Ta(110) on top of TaC(110) / ML-r2SCAN+rVV10 / equilibrium interfacial distance d0 1.9 Å